Machine-learning estimates, not calculations

| Compound | Functional | Remark | Work of separation [J/m²] |
|---|---|---|---|
| I4/mcm Ta2Ni(110) on Pm-3m HfIr3(111) | ML-r2SCAN+rVV10 | - | 5.77 |
| rock-salt MgO(100)/orthorhombic InVO$_{4}$(011) interface | ML-r2SCAN+rVV10 | - | 0.63 |
| Pnma SrIn2O4(001) on Fm-3m RbCl(100) | ML-r2SCAN+rVV10 | - | 0.6 |
| SrF$_{2}$(111) with a Cd(0001) overlayer | ML-r2SCAN+rVV10 | this method failed a lab check: a work of adhesion's change between two substrates | 0.32 |
| hexagonal Ru(10-11)/fcc Co(111) interface | ML-r2SCAN+rVV10 | - | 5.04 |
| YVO$_{4}$(110) with a Mg(0001) overlayer | ML-r2SCAN+rVV10 | this method failed a lab check: a work of adhesion's change between two substrates | 0.83 |
| Cmcm Pd3S(001) on Fd-3m La2Zr2O7(110) | ML-r2SCAN+rVV10 | this method failed a lab check: work of separation | 0.87 |
| cubic NiMnSb(110)/hexagonal InN(11-20) interface | ML-r2SCAN+rVV10 | this method failed a lab check: work of separation | 1.76 |
| orthorhombic Rh$_{2}$S$_{3}$(100)/tetragonal CdSnAs$_{2}$(100) interface | ML-r2SCAN+rVV10 | - | 0.89 |
| orthorhombic PtSi(011)/fcc Al(110) interface | ML-r2SCAN+rVV10 | - | 2.14 |
| hexagonal Ru(10-11)/rhombohedral MgTiO$_{3}$(01-12) interface | ML-r2SCAN+rVV10 | this method failed a lab check: work of separation | 1.9 |
| 1T-PtTe$_{2}$(0001)/rhombohedral NaYS$_{2}$(0001) interface | ML-r2SCAN+rVV10 | this method failed a lab check: work of separation | 0.37 |
| P4/mmm MnPd(001) on Im-3m Ir3Ge7(100) | ML-r2SCAN+rVV10 | - | 3.1 |
| cubic TiC(100)/trigonal Co$_{2}$AlSi$_{2}$(11-20) interface | ML-r2SCAN+rVV10 | - | 2.4 |
| orthorhombic IrSi(101)/tetragonal AuI(001) interface | ML-r2SCAN+rVV10 | this method failed a lab check: work of separation | 0.4 |
| monoclinic NbSb$_{2}$(001)/olivine-type BeAl$_{2}$O$_{4}$(100) interface | ML-r2SCAN+rVV10 | this method failed a lab check: work of separation | 1.63 |
| cubic CrN(100)/rock-salt LiI(100) interface | ML-r2SCAN+rVV10 | - | 0.42 |
| Pnma PtSi(011) on P63/mmc InGaO3(0001) | ML-r2SCAN+rVV10 | this method failed a lab check: work of separation | 2.86 |
| monoclinic Nb$_{2}$Se(100)/α-Cr$_{2}$O$_{3}$(01-12) interface | ML-r2SCAN+rVV10 | this method failed a lab check: work of separation | 1.74 |
| fcc Cu(111)/orthorhombic InI(010) interface | ML-r2SCAN+rVV10 | this method failed a lab check: work of separation | 0.98 |
| cubic CsF(100)/tetragonal AgAlSe$_{2}$(101) interface | ML-r2SCAN+rVV10 | - | 0.32 |
| P-31c Ti6O(10-10) on Pmc21 AlGaN2(110) [wurtzite (10-10)] | ML-r2SCAN+rVV10 | this method failed a lab check: work of separation | 3.38 |
| baddeleyite-structured HfO$_{2}$(−111) with a Pb(001) overlayer | ML-r2SCAN+rVV10 | this method failed a lab check: a work of adhesion's change between two substrates | 0.49 |
| cubic V$_{3}$Sb(100)/cubic K$_{2}$SnCl$_{6}$(100) interface | ML-r2SCAN+rVV10 | this method failed a lab check: work of separation | 1.19 |